Surrogate-model predictions

Calculations on vanadium monoboride (010) with a chromium aluminum carbide (0001) overlayer with ML-predicted r²SCAN+rVV10 yield a work of interfacial separation of 5.97 J/m^2.

Calculations on silica(100) (I-42d) with a tantalum dioxide (100) overlayer with ML-predicted r²SCAN+rVV10 (remark: this method failed a lab check: work of separation) yield a work of interfacial separation of 2.84 J/m^2.